Surrogate-model predictions

{"formula": "PaN(100) [Fm-3m] covered by Ca(111) [Fm-3m]", "xc": "ML-predicted r²SCAN+rVV10", "interface separation energy [J m-2]": 1.29}
{"formula": "MgCN2(01-12) [R-3m] covered by Ca4Sb2O(001) [I4/mmm]", "xc": "ML-predicted r²SCAN+rVV10", "interface separation energy [J m-2]": 0.48}
{"formula": "Ce(111) on NiGe(011) (MnP structure)", "xc": "ML-predicted r²SCAN+rVV10", "remark": "this method has passed no lab check, and failed one on pairs that react", "work of interfacial separation per unit area [J m-2]": 3.1}
{"formula": "HfSi2(021) [Cmcm] covered by AlB2(10-12) [P6/mmm]", "xc": "ML-predicted r²SCAN+rVV10", "interface separation energy [J m-2]": 1.99}
{"formula": "Mg(0001) on O-terminated PtCoO2(01−11) (delafossite structure)", "xc": "ML-predicted r²SCAN+rVV10", "remark": "this method has passed no lab check, and failed one on pairs that react", "work of interfacial separation per unit area [J m-2]": 3.18}
{"formula": "BeO(0001)B [P6_3mc] covered by AlB2(0001) [P6/mmm]", "xc": "ML-predicted r²SCAN+rVV10", "remark": "this method failed a lab check: work of separation", "interface separation energy [J m-2]": 1.32}
{"formula": "Pt3Ge2(100) [Pnma] covered by CoAl(111) [Pm-3m]", "xc": "ML-predicted r²SCAN+rVV10", "interface separation energy [J m-2]": 4.12}
{"formula": "SnWO4(010) [Pnna] covered by ScPt3(111) [Pm-3m]", "xc": "ML-predicted r²SCAN+rVV10", "remark": "this method failed a lab check: work of separation", "interface separation energy [J m-2]": 1.64}